Values estimated by a neural network for known or invented materials (not calculations):

CsNa5V2O8 (R3) / ML-r²SCAN (remark: without LO-TO splitting) / ω_max(Γ): 879 cm^-1
CoMgPt2 (P4/mmm), neutral Mg vacancy (V_Mg), at the Mg-rich extreme / ML-r²SCAN / E_form: 2.8 eV
junction between β-(In0.125Ga0.875)2O3 and β-AlGaO3, pseudomorphic on β-Al1.25Ga0.75O3(010) / an ML model of a dielectric-dependent hybrid + spin-orbit coupling (remark: this method failed a lab check) / conduction-band edge of β-AlGaO3 above that of β-In0.25Ga1.75O3: 1.5 eV
wurtz-kesterite Ag2ZnSiS4, Li substitutional on Zn (Li_Zn), at the allowed chemical potentials that minimize its formation energy / ML-r2SCAN with HSE06 band edges (remark: further charges may be stable) / formation energy (E_F = E_g/2): -0.3 eV
AgBi5S8 (P-4) / ML-HSE06 / estimated band gap: 1.5 eV
Cu2WS4(001) on Ag3PS4(100) / ML-r2SCAN+rVV10 (remark: this method failed a lab check) / ideal work of separation: 0.3 J/m2
CaNb2O4 (Cmm2) / ML-r²SCAN / average linear thermal expansivity at room temperature: 6 10⁻⁶/K
Ba7Ca(O2)8 (I4/mmm) / ML-r²SCAN / bulk modulus B_0: 80 GPa
HgBeSi2N4 (I-4) / ML-r²SCAN / shear elastic modulus: 115 GPa
Ir(111) on top of Li3PO4(110) / ML-r2SCAN+rVV10 with HSE06 band edges / electron barrier height: 5.1 eV
P42/mnm ZnF2(101) on P-3m1 SrMg2Bi2(10-11) / ML-r2SCAN+rVV10 with HSE06 band edges / valence-band edge of ZnF2 above that of SrMg2Bi2: -5.5 eV
NbGe2/GaP(110) interface / ML-r²SCAN / interfacial energy: 1.1 J/m2
H15PdC15N3Cl8 (P-1) / ML-HSE06 / estimated band gap: 2.8 eV
Rb4InBr5 (I4), (1 0 0) slab / ML-r2SCAN+rVV10 / ionisation energy: 5.1 eV
Ca2As (P4/nmm), (0 0 1) slab / ML-r2SCAN+rVV10 / work function: 2.4 eV
TiGa2Ge (I4/mmm), (1 0 0) slab / ML-r²SCAN / work function: 4.3 eV